Ba2As2O7 (C2/m), (201) surface, from the bulk band edges by ML-HSE06 -> E_vac − E_VBM 7.31 eV
Rb2GeF6 (P4_2/mnm), (101)-oriented surface, from the bulk band edges by ML-r2SCAN -> E_vac − E_VBM 8.09 eV
FeBO3 (R-3c), (01-12)-oriented surface, from the bulk band edges by ML-r2SCAN+U -> E_vac − E_VBM 8.30 eV
MgP2 (Pna21), (010) surface, from the bulk band edges by ML-HSE06 -> E_vac − E_VBM 5.19 eV
Pr2O2Te (I4/mmm), (001)-oriented surface, from the bulk band edges by ML-HSE06 (remark: 4f levels left out) -> E_vac − E_VBM 6.40 eV
FeBe3H4 (P-43m), (110)-oriented surface, from the bulk band edges by ML-r2SCAN -> E_vac − E_VBM 4.82 eV
B6MoO12 (R-3), (10-10)-oriented surface, from the bulk band edges by ML-r2SCAN -> E_vac − E_VBM 8.65 eV
Ra4ScFeO6F2 (Imm2), (100) surface, from the bulk band edges by ML-r2SCAN+U -> E_vac − E_VBM 3.56 eV
YNb3Se6 (P6_322), (10-10)-oriented surface, from the bulk band edges by ML-r2SCAN -> E_vac − E_VBM 4.38 eV
ZnCu2O4 (Pmna), (001)-oriented surface, from the bulk band edges by ML-HSE06 -> E_vac − E_VBM 8.12 eV
Tutton salt Cs2Mg(SO4)2·6H2O, (010)-oriented surface, from the bulk band edges by ML-HSE06 -> E_vac − E_VBM 7.82 eV
BaZnOSe (P63mc), (11-20) surface, from the bulk band edges by ML-r2SCAN -> E_vac − E_VBM 4.60 eV
SbIn3Se6 (P2_1/m), (10-1)-oriented surface, from the bulk band edges by ML-r2SCAN+rVV10 -> E_vac − E_VBM 5.69 eV
C12H8O2 (P2_1/c), (001)-oriented surface, from the bulk band edges by ML-HSE06 -> E_vac − E_VBM 5.87 eV
ZrP2Se7 (Fddd), (101)-oriented surface, from the bulk band edges by ML-HSE06 -> E_vac − E_VBM 6.08 eV
GdGa(BO3)2 (R-3), (10-14)-oriented surface, from the bulk band edges by ML-HSE06 -> E_vac − E_VBM 8.32 eV
Cu6O4(BO3)(NO3) (Pmmn), (011)-oriented surface, from the bulk band edges by ML-HSE06 -> E_vac − E_VBM 7.27 eV
CaTa2O6 (Amm2), (100)-oriented surface, from the bulk band edges by ML-r2SCAN -> E_vac − E_VBM 6.50 eV
MgZnSe2 (P-4m2), (001)-oriented surface, from the bulk band edges by ML-HSE06 -> E_vac − E_VBM 6.48 eV
NdGaO3 (Pnma), (121)-oriented surface, from the bulk band edges by ML-HSE06 (remark: 4f levels left out) -> E_vac − E_VBM 7.84 eV
Na3V(SO4)3 (P-1), (001) surface, from the bulk band edges by ML-HSE06 -> E_vac − E_VBM 6.97 eV
PdIrF6 (R-3), (11-23)-oriented surface, from the bulk band edges by ML-HSE06 -> E_vac − E_VBM 8.40 eV
NiBi2O4 (R-3m), (0001)-oriented surface, from the bulk band edges by ML-r2SCAN+rVV10 -> E_vac − E_VBM 4.38 eV
Sr3Zr2O7 (I4/mmm), (001) surface, from the bulk band edges by ML-r2SCAN -> E_vac − E_VBM 4.55 eV